Estimates from a network trained on simulations (not calculations)

Ce(001) on SnO(001) (litharge structure) was studied in ML-r2SCAN+rVV10 with HSE06 band edges, where its electron barrier height equals -0.34 eV.
Au(001) on Ti-terminated orthorhombic perovskite-structured CaTiO₃(010) was studied in ML-r2SCAN+rVV10 with HSE06 band edges, where its electron barrier height equals 0.86 eV.
Rh(111) on MgO(001) (rock salt structure) was studied in ML-r2SCAN+rVV10 with HSE06 band edges, where its electron barrier height equals 3.89 eV.
Be(0001) on fluorite-structured SrF₂(110) was studied in ML-r2SCAN+rVV10 with HSE06 band edges, where its electron barrier height equals 4.16 eV.